Learned estimates of DFT results for known or invented materials (not calculations):

Formula & Symmetry & Case & Functional & Remark & Ionisation energy [eV] \\
\hline
silver mercury sulfide (Ag$_{2}$HgS$_{2}$) & P2$_{1}$/c, #14 & (111) facet & ML-r²SCAN+rVV10 & - & 5.61 \\
Sr2Ba2TeSeI4 & P2_1 & (1 0 2) face & ML-DFT-r2SCAN & - & 5.14 \\
ordered Ge$_{0.25}$Si$_{0.75}$C & Pmn2$_{1}$, #31 & (010) facet & ML-r²SCAN+rVV10 & - & 5.60 \\
TbNd7Ag8Te16 & P4/nmm & (101) surface & ML-r²SCAN+rVV10 & 4f levels left out & 4.87 \\
BaSr$_{3}$Ga$_{2}$Ge$_{4}$S$_{15}$ & C2/c, #15 & (110) facet & ML-r²SCAN+rVV10 & - & 5.75 \\
Y2TeSe2 & Immm & (123) surface & ML-DFT-r2SCAN & - & 5.42 \\
InWO$_{4}$Cl & P4/nmm, #129 & (001) facet & ML-DFT-r2SCAN & - & 8.61 \\
rubidium thorium selenide (Rb$_{2}$Th$_{2}$Se$_{5}$) & Cmce, #64 & (100) facet & ML-r²SCAN+rVV10 & - & 2.71 \\
Dy$_{3}$O$_{4}$F & C2/c, #15 & (110) facet & ML-DFT-r2SCAN & 4f levels left out & 5.71 \\
lead(II) molybdate & P$\bar{1}$, #2 & (010) facet & ML-DFT-r2SCAN & - & 6.50 \\
double perovskite barium calcium tungsten oxide & Fm$\bar{3}$m, #225 & (110) facet & ML-DFT-r2SCAN & - & 5.24 \\
praseodymium orthoborate & C2/c, #15 & (010) facet & ML-DFT-r2SCAN & 4f levels left out & 6.06 \\
barium lead vanadium oxide (BaPbV$_{2}$O$_{7}$) & Pc, #7 & (010) facet & ML-r²SCAN+rVV10 & - & 6.90 \\
radium zinc telluride (Ra$_{3}$ZnTe$_{4}$) & Pnma, #62 & (001) facet & ML-r²SCAN+rVV10 & - & 4.36 \\
AcY$_{3}$Br$_{9}$Cl$_{3}$ & C2, #5 & (131) facet & ML-r²SCAN+rVV10 & - & 7.35 \\
Ag$_{2}$CdSiTe$_{4}$ & I$\bar{4}$2m, #121 & (001) facet & ML-r²SCAN+rVV10 & - & 4.98 \\